Estimates, from a fitted model

Columns: ML-estimated coefficient of thermal conductivity [W/(m K)]; ML-estimated θ_D [K]; ML-estimated melting point [K]; ML-estimated Young's modulus [GPa]; ML-estimated heat of formation [eV/atom]
ordered Al0.4Ga0.6As0.2P0.8, 15.1 428 1703 125 -0.59
Ba9Gd2SiTe6O32, 1.59 343 1796 111 -2.58
Rb3Bi2I6Cl3, 0.236 122 796 17.5 -1.15
Rb2YLuF8, 1.98 285 1276 60 -3.98
Ag3Se4Sb (I-42m), 0.484 158 852 31.9 -0.15
O2AgAs, 1.17 228 809 43.8 -0.96
ZnH4SO6, 1.29 396 638 48.9 -1.40
Sr2LiAlS4 (P2_1/m, No. 11), 1.94 331 1707 70 -1.96